# ML estimates (not simulated directly)

Cu(001) on Al-ended Ti2AlN(0001) (211 MAX structure) / ML-r2SCAN+rVV10 (remark: this method failed a lab check) / ideal work of separation 3.48 J m-2
Sn(100)/Mg₂SiO₄(100) interface / ML-r2SCAN+rVV10 (remark: this method failed a lab check) / ideal work of separation 0.58 J m-2
Rh(001) on Ni2Si(101) (Co2Si structure) / ML-r2SCAN+rVV10 (remark: this method failed a lab check) / ideal work of separation 4.72 J m-2
NiAl(110)/WO₃(1̄01) interface / ML-r2SCAN+rVV10 (remark: this method failed a lab check) / ideal work of separation 0.80 J m-2
Pd(001)/SrO(001) interface / ML-r2SCAN+rVV10 (remark: this method failed a lab check) / ideal work of separation 1.20 J m-2
Sb(0001)/WO₂(100) interface / ML-r2SCAN+rVV10 (remark: this method failed a lab check) / ideal work of separation 0.63 J m-2
In(101)/LiYF₄(112) interface / ML-r2SCAN+rVV10 (remark: this method failed a lab check) / ideal work of separation 0.28 J m-2
V(110)/KTaO₃(110) interface / ML-r2SCAN+rVV10 (remark: this method failed a lab check) / ideal work of separation 2.41 J m-2
Co(0001)/RhSi(110) interface / ML-r2SCAN+rVV10 (remark: this method failed a lab check) / ideal work of separation 3.55 J m-2
TiAl(101)/MgTiO₃(101̄4) interface / ML-r2SCAN+rVV10 (remark: this method failed a lab check) / ideal work of separation 1.66 J m-2
Sr(111)/Li-terminated LiAlO₂(101) interface / ML-r2SCAN+rVV10 (remark: this method failed a lab check) / ideal work of separation 0.76 J m-2
Ba(110)/MgAl₂O₄(001) interface / ML-r2SCAN+rVV10 (remark: this method failed a lab check) / ideal work of separation 0.56 J m-2
Ir(111) on VN(110) (rock salt structure) / ML-r2SCAN+rVV10 (remark: this method failed a lab check) / ideal work of separation 3.96 J m-2
Rh(001)/HfC(001) interface / ML-r2SCAN+rVV10 (remark: this method failed a lab check) / ideal work of separation 3.80 J m-2
Pd(001)/CdF₂(110) interface / ML-r2SCAN+rVV10 (remark: this method failed a lab check) / ideal work of separation 1.13 J m-2
TiAl(101)/Al-terminated Ti₂AlN(0001) interface / ML-r2SCAN+rVV10 (remark: this method failed a lab check) / ideal work of separation 3.11 J m-2
Ir(001)/Al-terminated V₂AlC(0001) interface / ML-r2SCAN+rVV10 (remark: this method failed a lab check) / ideal work of separation 5.54 J m-2
Cr(110) on Ni2Si(101) (Co2Si structure) / ML-r2SCAN+rVV10 (remark: this method failed a lab check) / ideal work of separation 4.27 J m-2
CuPd(110) on W-ended W2B(001) (CuAl2 structure) / ML-r2SCAN+rVV10 (remark: this method failed a lab check) / ideal work of separation 4.79 J m-2
Pd(001)/AlN(101̄0) interface / ML-r2SCAN+rVV10 (remark: this method failed a lab check) / ideal work of separation 2.68 J m-2
CuZn(110)/ZrSiO₄(100) interface / ML-r2SCAN+rVV10 (remark: this method failed a lab check) / ideal work of separation 0.75 J m-2
Pt(111)/TiB(210) interface / ML-r2SCAN+rVV10 (remark: this method failed a lab check) / ideal work of separation 5.04 J m-2
Ga(010)/ScPO₄(100) interface / ML-r2SCAN+rVV10 (remark: this method failed a lab check) / ideal work of separation 0.52 J m-2
Sb(0001) on B2O3(01−11) (trigonal boria structure) / ML-r2SCAN+rVV10 (remark: this method failed a lab check) / ideal work of separation 0.19 J m-2